{"formula": "SrCu4Al", "sg": "#65", "xc": "ML-DFT-r2SCAN", "estimated band gap E_g [eV]": 0.00}
{"formula": "HgGaAlGeAs4", "sg": "#7", "xc": "ML-DFT-r2SCAN", "estimated band gap E_g [eV]": 0.62}
{"formula": "SrSc27Os9C37", "sg": "I-43m", "xc": "ML-r2SCAN+rVV10", "estimated band gap E_g [eV]": 0.00}
{"formula": "Sc21Si2Ge6As2Se9", "sg": "#10", "xc": "ML-DFT-r2SCAN", "estimated band gap E_g [eV]": 0.00}
{"formula": "Eu5Sn3S12", "sg": "#26", "xc": "ML-DFT-r2SCAN", "estimated band gap E_g [eV]": 0.00}
{"formula": "PrIn2Te2", "sg": "#129", "xc": "ML-DFT-r2SCAN", "remark": "4f levels left out", "estimated band gap E_g [eV]": 0.00}
{"formula": "TaPd4Pt3Au2", "sg": "Immm", "xc": "ML-DFT-r2SCAN", "estimated band gap E_g [eV]": 0.00}
{"formula": "Ti32Nb5Al2Si18", "sg": "I422", "xc": "ML-DFT-r2SCAN", "estimated band gap E_g [eV]": 0.00}
{"formula": "Hf2Te3", "sg": "#194", "xc": "ML-r2SCAN+rVV10", "estimated band gap E_g [eV]": 0.00}
{"formula": "Li2S2O5", "sg": "#14", "xc": "ML-r2SCAN+rVV10", "estimated band gap E_g [eV]": 4.25}
{"formula": "Sr3Zn3Sb4", "sg": "#220", "xc": "ML-DFT-r2SCAN", "estimated band gap E_g [eV]": 0.50}
{"formula": "Zr4W3Ta3Re2", "sg": "#149", "xc": "ML-DFT-r2SCAN", "estimated band gap E_g [eV]": 0.00}